# Predictions of a model fitted to DFT for materials that may not exist

## orthorhombic Mg3B2N4 (space group Ibam, orthorhombic)
ML-HSE results
electronic permittivity: 3.57